Surrogate-model predictions

- tetragonal TiSb2(110)/tetragonal CuAu(001) stack: surrogate r2SCAN+rVV10 separation work 2.62 J/m²